Estimated by a model fitted to DFT

Q: What does estimated HSE06 hybrid DFT give for a K interstitial defect paired with B on a lattice site (K_i–B_Si) in Si?
A: The association energy for B_Si′ + K_i^• ⇌ (B_Si–K_i)^× (> 0 is attractive) is 0.35 eV.

Task: estimate the ML-predicted HSE06 hybrid DFT result for a vanadium interstitial defect paired with a H interstitial defect in anatase (TiO2).
Answer: association energy for neutral pair from neutral constituents (> 0 is attractive) 0.11 eV

Task: estimate the ML-predicted HSE06 hybrid DFT result for P incorporated on the Si sublattice paired with Ca incorporated on the Si sublattice (PSi–CaSi) in Si2N2O [Cmc21].
Answer: association energy for Ca_Si^• + P_Si^• ⇌ (Ca_Si–P_Si)^•• (> 0 is attractive) 0.31 eV

Q: What does estimated HSE06 hybrid DFT give for Sb incorporated on the C sublattice paired with Cr incorporated on the C sublattice (SbC–CrC) in beta-SiC?
A: The association energy for Cr_C^•• + Sb_C^• ⇌ (Cr_C–Sb_C)^••• (> 0 is attractive) is -0.65 eV.

Task: estimate the ML-estimated HSE06 hybrid DFT result for F on O's site next to Sb on Ga's site in β-Ga2O3 [C2/m].
Answer: association energy for F_O^• + Sb_Ga^•• ⇌ (F_O–Sb_Ga)^••• (> 0 is attractive) -1.06 eV

Task: estimate the ML-HSE06 hybrid DFT result for interstitial O paired with Nb incorporated on the Al sublattice (O_i–Nb_Al) in α-Al2O3 [R-3c].
Answer: association energy for Nb_Al^•• + O_i^• ⇌ (Nb_Al–O_i)^••• (> 0 is attractive) -0.69 eV

Q: What does surrogate HSE06 hybrid DFT give for Lu on Hf's site next to a vacancy of Hf in monoclinic HfO2 [P21/c]?
A: The association energy for Fermi level at the host's own trapped hole's level (> 0 is attractive) is 0.09 eV.

Q: What does ML-predicted HSE06 hybrid DFT give for Na on Al's site next to interstitial Cr in wurtzite AlN [P63mc]?
A: The association energy for Na_Al′ + Cr_i^•• ⇌ (Na_Al–Cr_i)^• (> 0 is attractive) is 2.75 eV.

Q: What does surrogate HSE06 hybrid DFT give for a F interstitial defect paired with As incorporated on the Ga sublattice (F_i–As_Ga) in GaP?
A: The association energy for p-type limit, EF = Ev (> 0 is attractive) is 0.21 eV.

Task: estimate the ML-estimated HSE06 hybrid DFT result for Lu incorporated on the Mg sublattice paired with Ga incorporated on the Mg sublattice (LuMg–GaMg) in MgO.
Answer: association energy for Ga_Mg^• + Lu_Mg^• ⇌ (Ga_Mg–Lu_Mg)^•• (> 0 is attractive) -0.39 eV

Q: What does surrogate HSE06 hybrid DFT give for W incorporated on the B sublattice paired with O incorporated on the N sublattice (WB–ON) in h-BN?
A: The association energy for neutral pair from neutral constituents (> 0 is attractive) is 3.16 eV.

Task: estimate the ML-HSE06 hybrid DFT result for B on Ga's site next to interstitial N in zinc-blende GaAs [F-43m].
Answer: association energy for B_Ga^× + N_i′ ⇌ (B_Ga–N_i)′ (> 0 is attractive) 0.72 eV

Task: estimate the estimated HSE06 hybrid DFT result for Sr incorporated on the Ce sublattice paired with As incorporated on the O sublattice (SrCe–AsO) in fluorite CeO2.
Answer: association energy for As_O^••• + Sr_Ce′′ ⇌ (As_O–Sr_Ce)^• (> 0 is attractive) 1.54 eV

Task: estimate the ML-predicted HSE06 hybrid DFT result for Ti incorporated on the In sublattice paired with Fe incorporated on the In sublattice (TiIn–FeIn) in c-In2O3.
Answer: association energy for Fermi level at the host's own trapped hole's level (> 0 is attractive) -0.18 eV

Task: estimate the ML-predicted HSE06 hybrid DFT result for Ti incorporated on the Zn sublattice paired with Sn incorporated on the Zn sublattice (TiZn–SnZn) in ZnO.
Answer: association energy for Sn_Zn^• + Ti_Zn^• + e⁻ ⇌ (Sn_Zn–Ti_Zn)^• (> 0 is attractive) 0.16 eV

Q: What does ML-predicted HSE06 hybrid DFT give for a N interstitial defect paired with Ti incorporated on the Ge sublattice (N_i–Ti_Ge) in α-quartz GeO2 [P3121]?
A: The association energy for Ti_Ge^× + N_i^• ⇌ (Ti_Ge–N_i)^• (> 0 is attractive) is 0.43 eV.

Q: What does ML-HSE06 hybrid DFT give for Mg on Ga's site next to interstitial Co in wurtzite GaN [P63mc]?
A: The association energy for neutral pair from neutral constituents (> 0 is attractive) is 3.84 eV.

Task: estimate the ML-predicted HSE06 hybrid DFT result for Sn incorporated on the In sublattice paired with Cd incorporated on the Zn sublattice (SnIn–CdZn) in InGaZnO4 [P2/m] (compositionally ordered alloy).
Answer: association energy for Cd_Zn^× + Sn_In^• ⇌ (Cd_Zn–Sn_In)^• (> 0 is attractive) 0.02 eV

Task: estimate the ML-estimated HSE06 hybrid DFT result for Y on La's site next to interstitial F in hexagonal La2O3 [P-3m1].
Answer: association energy for neutral pair from neutral constituents (> 0 is attractive) 0.19 eV

Q: What does estimated HSE06 hybrid DFT give for Mg incorporated on the Si sublattice paired with Cu incorporated on the Si sublattice (MgSi–CuSi) in α-quartz SiO2 [P3221]?
A: The association energy for Cu_Si′ + Mg_Si^× ⇌ (Cu_Si–Mg_Si)′ (> 0 is attractive) is 2.59 eV.

Q: What does surrogate HSE06 hybrid DFT give for Sc incorporated on the Ge sublattice paired with Bi incorporated on the Ge sublattice (ScGe–BiGe) in zinc-blende Si0.5Ge0.5 (compositionally ordered alloy)?
A: The association energy for Bi_Ge^• + Sc_Ge′ ⇌ (Bi_Ge–Sc_Ge)^× (> 0 is attractive) is 0.31 eV.

Q: What does ML-HSE06 hybrid DFT give for Zr incorporated on the Si sublattice paired with Nb incorporated on the Si sublattice (ZrSi–NbSi) in beta-Si3N4 [P63/m]?
A: The association energy for neutral pair from neutral constituents (> 0 is attractive) is 0.41 eV.

Task: estimate the ML-estimated HSE06 hybrid DFT result for Be on C's site next to F on C's site in C [Fd-3m].
Answer: association energy for neutral pair from neutral constituents (> 0 is attractive) 7.39 eV

Task: estimate the ML-HSE06 hybrid DFT result for a vanadium interstitial defect paired with a H interstitial defect in cuprite Cu2O.
Answer: association energy for H_i^× + vanadium_i^• ⇌ (H_i–vanadium_i)^• (> 0 is attractive) 1.38 eV

Task: estimate the surrogate HSE06 hybrid DFT result for Li incorporated on the Sn sublattice paired with Cu incorporated on the Sn sublattice (LiSn–CuSn) in rutile SnO2.
Answer: association energy for p-type limit, EF = Ev (> 0 is attractive) 1.1 eV

Q: What does ML-estimated HSE06 hybrid DFT give for C on Se's site next to interstitial F in 2H-WSe2 [P63/mmc]?
A: The association energy for EF = Ev + Eg/2 (> 0 is attractive) is 0.21 eV.

Q: What does ML-HSE06 hybrid DFT give for interstitial H next to interstitial Li in cubic Sc2O3 [Ia-3]?
A: The association energy for neutral pair from neutral constituents (> 0 is attractive) is 3.88 eV.

Task: estimate the surrogate HSE06 hybrid DFT result for Se on O's site next to Zn on Zr's site in HfZrO4 [Pc] (an ordered alloy).
Answer: association energy for Se_O^•••• + Zn_Zr′′ ⇌ (Se_O–Zn_Zr)^•• (> 0 is attractive) 3.47 eV

Q: What does estimated HSE06 hybrid DFT give for a Co interstitial defect paired with In incorporated on the Zr sublattice (Co_i–In_Zr) in monoclinic ZrO2?
A: The association energy for EF = Ev + Eg/2 (> 0 is attractive) is 0.73 eV.

Q: What does ML-predicted HSE06 hybrid DFT give for a Cr interstitial defect paired with Zn incorporated on the In sublattice (Cr_i–Zn_In) in InP?
A: The association energy for neutral pair from neutral constituents (> 0 is attractive) is 1.68 eV.